Estimated by a model fitted to DFT

compound, theory, remark, result
Pb(001) bonded to AlN(112̄0) (wurtzite structure), estimated r2SCAN+rVV10, this method failed its lab check, interface separation energy 0.68 J/m²
TaSb₂(101̄) [C2/m] with an Y₂BiO₂(001) [I4/mmm] overlayer, estimated r2SCAN+rVV10, -, work of separation per unit area 2.55 J/m²
BaSnO₃(100) [Pm3̄m] with a BiInO₃(010) [Pna2₁] overlayer, estimated r2SCAN+rVV10, -, work of separation per unit area 1.45 J/m²
Fm-3m LuS(100) on P63/mmc V2GaC(0001), estimated r2SCAN+rVV10, -, work of separation per unit area 2.52 J/m²